Machine-learning estimates, not calculations

Task: estimate the ML-predicted r²SCAN+rVV10 result for the P6/mmm yttrium disilicide (10-11)/Cmc21 tungsten diphosphide (111) interface.
Answer: ideal work of separation 2.11 J/m2

Task: estimate the ML-predicted r²SCAN+rVV10 result for the P42/mnm CoGa3(001)/P4/nmm TaMoN(001) interface.
Answer: ideal work of separation 1.9 J/m2

Task: estimate the ML-predicted r²SCAN+rVV10 result for the Fm-3m iridium(111)/I-42d copper indium sulfide (110) interface (remark: this method failed a lab check: work of separation).
Answer: ideal work of separation 1.86 J/m2

Task: estimate the ML-predicted r²SCAN+rVV10 result for the Fm-3m nickel disilicide (111)/I4/mmm NbGa3(001) interface.
Answer: ideal work of separation 2.48 J/m2

Q: What does ML-predicted r²SCAN+rVV10 give for nickel monoaluminide (110) deposited on calcium tungstate (001) (remark: this method failed a lab check: a work of adhesion's change between two substrates)?
A: The ideal work of separation is 0.48 J/m2.

Task: estimate the ML-predicted r²SCAN+rVV10 result for P63/mmc Ti(0001) on P42/mnm TaO2(101).
Answer: ideal work of separation 3.71 J/m2

Task: estimate the ML-predicted r²SCAN+rVV10 result for the Cmcm vanadium monoboride (010)/P63/mmc titanium silicon carbide (0001) interface.
Answer: ideal work of separation 5.28 J/m2

Q: What does ML-predicted r²SCAN+rVV10 give for Pm-3m Ti3InN(111) on Pm-3m NdB6(111)?
A: The ideal work of separation is 3.57 J/m2.

Q: What does ML-predicted r²SCAN+rVV10 give for the P4/mmm platinum manganese (110)/I4/mmm protactinium(101) interface?
A: The ideal work of separation is 4.14 J/m2.

Task: estimate the ML-predicted r²SCAN+rVV10 result for the I-42d silica(101)/R-3c rhodium trifluoride (0001) interface.
Answer: ideal work of separation 2.25 J/m2

Task: estimate the ML-predicted r²SCAN+rVV10 result for the Pm-3m MgPd(110)/P-4m2 HgCdTe2(100) [zincblende (110)] interface (remark: this method failed a lab check: work of separation).
Answer: ideal work of separation 1.39 J/m2

Q: What does ML-predicted r²SCAN+rVV10 give for the P4/mmm NbIr(101)/P-31m barium antimonate (11-20) interface (remark: this method failed a lab check: work of separation)?
A: The ideal work of separation is 2.81 J/m2.

Q: What does ML-predicted r²SCAN+rVV10 give for the Pnnm Zr2Se(010)/I41/amd lutetium orthovanadate (100) interface (remark: this method failed a lab check: work of separation)?
A: The ideal work of separation is 1.93 J/m2.

Task: estimate the ML-predicted r²SCAN+rVV10 result for the R-3m LiPb(10-11)/Pbcn ditungsten carbide (010) interface.
Answer: ideal work of separation 2.62 J/m2

Task: estimate the ML-predicted r²SCAN+rVV10 result for the I4/mmm indium(110)/I-42d silver gallium telluride (101) interface (remark: this method failed a lab check: work of separation).
Answer: ideal work of separation 0.72 J/m2

Task: estimate the ML-predicted r²SCAN+rVV10 result for P63/mmc Tb(0001) on Fd-3m ZrW2(110).
Answer: ideal work of separation 3.92 J/m2

Task: estimate the ML-predicted r²SCAN+rVV10 result for P4/mmm MnAl(001) on P4/nmm LaOBr(001) (remark: this method failed a lab check: work of separation).
Answer: ideal work of separation 0.39 J/m2

Q: What does ML-predicted r²SCAN+rVV10 give for the Cmmm Ta5B6(010)/F-43m indium antimonide (100) interface (remark: this method failed a lab check: work of separation)?
A: The ideal work of separation is 2.29 J/m2.

Task: estimate the ML-predicted r²SCAN+rVV10 result for beryllium(0001) deposited on ZrO2-terminated barium zirconate (001) (remark: this method failed a lab check: a work of adhesion's change between two substrates).
Answer: ideal work of separation 0.94 J/m2

Q: What does ML-predicted r²SCAN+rVV10 give for the I41md tantalum arsenide (101)/P-3m1 tantalum hemicarbide (0001) interface?
A: The ideal work of separation is 4.14 J/m2.

Task: estimate the ML-predicted r²SCAN+rVV10 result for P63/mmc PtSb(10-10) on Im-3m Ta(110).
Answer: ideal work of separation 3.15 J/m2

Q: What does ML-predicted r²SCAN+rVV10 give for P63/mmc MnAs(10-10) on Cmcm CrB(021)?
A: The ideal work of separation is 3.14 J/m2.

Task: estimate the ML-predicted r²SCAN+rVV10 result for the Cc Cu2SiS3(010)/I-42m Zr3GeO8(001) interface.
Answer: ideal work of separation 0.92 J/m2

Task: estimate the ML-predicted r²SCAN+rVV10 result for the Pm-3n trivanadium silicide (110)/P4/mmm titanium aluminide (001) interface.
Answer: ideal work of separation 4.45 J/m2